Machine-learned estimates follow: all values approximate what the named method would give, and none is a calculation or measurement. Some random noise has been added.

Modelling the Mn_Ge–Be_Ge center in Ge with surrogate HSE06, one finds that the E_b for neutral pair from neutral constituents (positive = bound) is 0.3 eV.
Note on a dopant-vacancy complex of composition AsAl2V in Ge: total binding energy (neutral cluster relative to all its separate neutral parts, positive if bound) with surrogate HSE06 is 2.2 eV.
Our surrogate HSE06 estimate of the total vacancy-dopant binding energy for a vacancy decorated with one Sn and one In on adjacent substitutional sites in diamond cubic Si (Fd-3m) (remark: all defects neutral) is about 3.0 eV.
In this work, the association energy for neutral defects (positive if bound) for the nitrogen–sulfur complex (N_i–S_i) in diamond cubic elemental silicon at the surrogate HSE06 level is 1.2 eV.
The complex binding energy (positive if bound) for neutral pair from neutral constituents obtained with surrogate HSE06 for the Y(Si)–Zn(i) pair in Si is about 2.2 eV.
Q: What is the surrogate HSE06 binding energy (positive if they attract) (between neutral defects) for a defect pair of Pd at a substitutional site and O in an interstitial position in silicon-I? A: about 0.73 eV.
If you need the binding energy of the added interstitial for the complex formed when sulfur at an interstitial site joins a vacancy with one Ge on neighbouring lattice sites in Si (remark: all defects neutral), surrogate HSE06 gives about 5.3 eV.
Result for a complex of one vacancy and one Ge and three S on adjoining lattice sites in diamond cubic Si (Fd-3m) (remark: all defects neutral), surrogate HSE06 level, cumulative binding energy: 8.9 eV.
Note on the complex formed when the titanium interstitial joins a vacant site bordered by one Zn in substitutional positions in diamond-cubic Ge (Fd-3m): trapping energy (energy released when the neutral cluster binds one more neutral interstitial) with surrogate HSE06 is 2.9 eV.
